These calculated values have been blurred a little, so none is exact

wurtzite AlN, Ca_Al-Sc_Al complex
functional: approximate HSE06
binding energy of the complex formed via Ca_Al(-1) + Sc_Al(0) → Ca_Al–Sc_Al(-1): 0.15 eV

4H-SiC, O at a site normally held by C as a nearest neighbour of the N_C substitutional defect
functional: approximate HSE06
binding energy (positive if they attract) (N_C(+1) + O_C(+2) → N_C–O_C(+3)): -1.19 eV

diamond cubic Si (Fd-3m), C_Si-H_i pair
functional: approximate HSE06
equilibrium binding energy at mid-gap: 0.86 eV

monoclinic HfO2, C_O-N_O complex
functional: approximate HSE06
remark: C_O–N_O(+7) may not be converged; the host may rearrange around C_O(+6); C_O(+6) may not be converged; a level of C_O–N_O may be missing
complex binding energy for total charge +7: 0.28 eV

corundum (Al2O3), O at an interstitial site and Ge occupying one Al site on neighbouring sites
functional: approximate HSE06
remark: the host may rearrange around O_i(+2)
binding energy (Fermi level at the valence band's top): 0.04 eV

monoclinic ZrO2 (P21/c), O vacancy beside substitutional N on the O sublattice
functional: approximate HSE06
stabilization energy of the pair in N_O(+2) + v_O(+2) → N_O–v_O(+4): -0.05 eV

hexagonal GaN, carbon replacing a nitrogen atom paired with a Sn_Ga substitution
functional: approximate HSE06
binding energy, neutral complex from neutral partners: 2.89 eV

SiGe, ordered as zinc blende (the real alloy is random), arsenic atom occupying a silicon site beside an arsenic atom occupying a silicon site
functional: approximate HSE06
remark: As_Si–As_Si can rearrange into a lower defect
E_B (neutral): 0.03 eV

Hf0.5Zr0.5O2 in hafnia's polar orthorhombic form, with Hf and Zr in alternate (001) planes, complex of the La-on-Hf substitution and a single C atom replacing O at nearest-neighbour separation
functional: approximate HSE06
charge-neutral pair binding energy: 3.33 eV

In0.5Ga0.5As, with In and Ga in alternate (001) planes (the real alloy is mostly random), single Sn atom replacing In in the first coordination shell of substitutional S on the As site
functional: approximate HSE06
binding energy with the Fermi level at mid-gap: -0.47 eV

diamond (C), Ge_C-S_C pair
functional: approximate HSE06
fixed-charge binding energy (q = 0): 0.11 eV

diamond-cubic Ge (Fd-3m), complex of Si on the Ge sublattice and N at a site normally held by Ge at nearest-neighbour separation
functional: approximate HSE06
binding energy at E_F = mid-gap: 0.64 eV

β-Ga2O3, Cl on O's site next to F on O's site
functional: approximate HSE06
binding energy with the Fermi level at mid-gap: 0.17 eV

wurtzite BeO, Be monovacancy and B substituting for Be side by side
functional: approximate HSE06
charge-conserving binding energy for B_Be(+1) + v_Be(-1) → B_Be–v_Be(0): 1.32 eV